Surrogate-model predictions

| formula | space group | case | method | binding energy (neutral defects, positive if bound) [eV] |
|---|---|---|---|---|
| 4H-SiC | P63mc | C on Si's site next to interstitial Mn | estimated HSE06 hybrid DFT | 1.59 |